Values estimated by a neural network for real and hypothetical materials (not simulated directly)

Q: What does ML-r2SCAN give for La₅Pt₂N₂(211) surface [Ima2]?
A: The work function is 2.48 eV.

Task: estimate the ML-r2SCAN result for Sc₃Tm₂Ru₂(100) surface [C2/c].
Answer: work function 2.85 eV

Task: estimate the ML-r2SCAN result for CrSi(201) surface [P2₁3].
Answer: work function 4.44 eV

Q: What does ML-r2SCAN give for Y₂₇MgB₅₃(112̄0) surface [P6̄m2]?
A: The work function is 3.17 eV.